crystal	symmetry	case	functional	result
Ba3W2O9	R-3c	at 300 K	ML-DFT (r2SCAN)	heat capacity weighted anharmonic linewidth percent of frequency 3.92
Ce2ZrN3	P-3m1	-	ML-DFT (r2SCAN)	Young's modulus 270 GPa
La3RhSe2 (lanthanum rhodium selenide)	I4/mmm, tetragonal	-	ML-r2SCAN+rVV10	unscreened plasma energy of free electrons 3.35 eV
Fe3GaO6 (iron gallium oxide)	Cmc2_1, orthorhombic	-	ML-DFT (r2SCAN)	predicted least direct gap slope with log volume 1.13 eV